Estimated by a model fitted to DFT

{"compound": "zinc-blende CdTe", "system": "germanium substituting for cadmium beside substitutional silver on the cadmium sublattice", "method": "ML-HSE06", "binding energy, neutral complex from neutral partners [eV]": 0.82}
{"compound": "litharge-type SnO", "system": "Zn_Sn-H_i pair", "method": "ML-HSE06", "fixed-charge binding energy for Zn_Sn(-2) + H_i(+1) → Zn_Sn–H_i(-1) [eV]": 0.95}
{"compound": "Hf0.5Zr0.5O2 in hafnia's polar orthorhombic form, with Hf and Zr in alternate (001) planes", "system": "Y in place of one Hf atom beside a N_O substitution", "method": "ML-estimated HSE06", "remark": "shallow levels aren't counted", "thermodynamic 0/-2 level above the valence band [eV]": 2.17}
{"compound": "CuAu-type InGaAs2", "system": "Mg on In's site next to Ni on Ga's site, an ordered alloy", "method": "ML-predicted HSE06", "pair binding energy for a Fermi level at the valence band's top [eV]": -0.07}
{"compound": "diamond (C)", "system": "Li substituting for C and one C atom in an interstitial position on neighbouring sites", "method": "ML-estimated HSE06", "remark": "shallow levels aren't counted", "transition level below conduction band (-2/-3) [eV]": 0.33}
{"compound": "Si", "space_group": "Fd-3m", "system": "migration of interstitial Mn, diamond-cubic, charge -1", "method": "surrogate r2SCAN", "activation energy for migration [eV]": 0.78}
{"compound": "rutile GeO2", "system": "complex of Al substituting for Ge and P substituting for O", "method": "ML-estimated HSE06", "binding energy of the complex formed via Al_Ge(-1) + P_O(-1) → Al_Ge–P_O(-2) [eV]": -0.73}
{"compound": "monoclinic HfO2", "space_group": "P21/c", "system": "complex of Zr substituting for Hf and a Co atom at an interstitial site", "method": "ML-HSE06", "remark": "shallow levels aren't counted", "energy of the 0/-1 transition above the valence band top [eV]": 5.01}